Surrogate-model predictions

formula  system  method  remark  result
polar orthorhombic HfO2  In on Hf's site next to La on Hf's site  surrogate HSE06  shallow levels aren't counted  transition level below conduction band (+1/0) 5.56 eV
zircon, ZrSiO4  C_O substitutional defect adjacent to B on the Zr sublattice  ML-predicted HSE06  -  pair binding energy (B_Zr(-1) + C_O(-2) → B_Zr–C_O(-3)) 0.32 eV